Properties predicted by machine learning for materials that may not exist

At the ML-DFT (r2SCAN) level, monoclinic Al<sub>2</sub>Ho<sub>5</sub>Ta<sub>2</sub> in Pm shows a cohesive energy of 5.1 eV/atom.